RbLiGeF$_6$ (#149); ML-r2SCAN; electron band mass: 0.70 m_0
MgGeSe$_3$ (#14); ML-r²SCAN+rVV10; electron band mass: 0.61 m_0